| crystal | theory | unrelaxed work of separation [J/m²] |
|---|---|---|
| monolayer PdS2 on Nb2CS2 | ML-r2SCAN+rVV10 | 0.30 |
| ML MoSe2/Cu (100) interface | ML-r2SCAN+rVV10 | 0.99 |
| ML α-In2Se3 (octahedral In down)/IrTe2 interface | ML-r2SCAN+rVV10 | 0.33 |
| ML WSSe (Se side down)/Ru (11-20) interface | ML-r2SCAN+rVV10 | 1.43 |
| ML GeSe/CoSi2 (111) interface | ML-r2SCAN+rVV10 | 1.22 |
| ML GaSe/Ru (11-20) interface | ML-r2SCAN+rVV10 | 1.56 |
| monolayer MoSi2N4 on NiTe2 | ML-r2SCAN+rVV10 | 0.29 |
| ML SnO/VSe2 interface | ML-r2SCAN+rVV10 | 0.24 |